Learned estimates of DFT results for real and hypothetical materials (not calculations):

Formula  Space group  Case  Method  Remark  Result
Cu1 P3 Si2  No. 9  P-site O, in the growth environment that most promotes this defect  ML-r2SCAN with HSE06 band edges  further charges may be stable  formation energy with Fermi level at valence band top (charge +1) 1.51 eV
Ba2 Co1 Ga10  No. 139  -  ML-r²SCAN  -  cohesive energy 3.20 eV/atom
Ba2 S5 Sn1 Zn1  No. 36  -  ML-r2SCAN+rVV10  -  elastic constant (C66) 28.6 GPa
La3 N1 Tl1  No. 63  -  ML-r2SCAN+rVV10  -  transverse sound speed 1.97 km/s
Cr2 Cs1 La1 O8  No. 164  -  ML-r²SCAN  -  electron mass (along c) 8.4 m_e
N5 Rb2  No. 19  -  ML-r2SCAN+rVV10 and r2SCAN  -  largest shear thickness coupling k2 0.4 %
I12 K1 Li2 Na2 Rb1 Y2  No. 146  -  ML-r2SCAN+rVV10  -  electron mass (in the ab plane) 3.5 m_e
As7 Cu20 O40 Ta1  No. 1  -  ML-r2SCAN+U  -  volume 11.7 Å³/atom
Y4Al3Fe  P4/mmm  -  ML-r²SCAN  -  resistivity times mean free path along worst axis 40.5 ×10⁻¹⁶ Ω m²
Ag1 Li7 Sn5 Y3 Zn3  No. 189  -  ML-r²SCAN  -  elastic constant (C33) 98 GPa
amorphous Ge12Te54S34  -  -  ML-r2SCAN+rVV10  a learned potential made the glass  mean coordination 2.3
I6 K2 O18 Pt1  No. 148  -  ML-r²SCAN  -  hole Frohlich coupling 7.5
C10H9NO4  P-1  Cl on O's site  ML-HSE  further charges may be stable  transition level below conduction band (+1/0) 2.02 eV
H1 Rb1 Se1  No. 25  -  ML-r²SCAN  -  hole mass (along c) 2.85 m_e
Cd3Te2S  Cmc21  -  ML-r2SCAN, of the electrons alone, at long wavelengths  -  refractive index 2.61
Ag2 Ca1 Mg1 Sb2  No. 6  -  ML-r²SCAN  -  longitudinal sound speed 3.84 km/s
Ca2 Mo1 O9 Ti2 Zn1  No. 62  -  ML-r²SCAN  -  vibrational free energy (50 K) 63.8 meV/atom
orthorhombic Ag3PSe4(010)/fluorite ThO2(111), coincidence cell 2  -  -  ML-r2SCAN+rVV10 with HSE06 band edges  -  conduction offset (film less substrate) -2.90 eV
C1 F2 Gd2  No. 164  -  ML-r2SCAN shifted to the HSE06 gap  -  refractive index at 589 nm (across c) 2.99
cuprous ferrite (CuFeO2)  No. 33  -  ML-r²SCAN  -  highest longitudinal phonon frequency at gamma 680 cm-1
F8 Zn2 Zr1  No. 12  -  ML-r2SCAN shifted to the HSE06 gap  -  birefringence at 589 nm 0.034
F2 In2 O5 Zn3  No. 139  -  ML-r²SCAN  -  electron polaron binding 91 meV
Li2Mg2Zn2GeSe2S5  Fmm2  -  ML-r²SCAN  -  r2SCAN gap without the coupling 2.44 eV
O3 Ra1 Zn2  No. 71  evaluated at temperature T = 300 K  ML-r²SCAN  -  lattice thermal conductivity (c) 3.7 W/(m K)